Estimates from a network trained on simulations for real and hypothetical materials.

We ran ML-r2SCAN on La₃CuGa₃ in C2/m and found that its longitudinal sound velocity is 3.64 km s⁻¹.
When K₃GdAs₂S₈ in P1̄ is calculated with ML-r2SCAN+rVV10, the band-gap shift per unit pressure is -56 meV/GPa.